Estimated by a model fitted to DFT

[ML-predicted r2SCAN] HfO2, interstitial Bi carrying total charge +1, monoclinic: energy barrier for diffusion (excluding formation) = 2.17 eV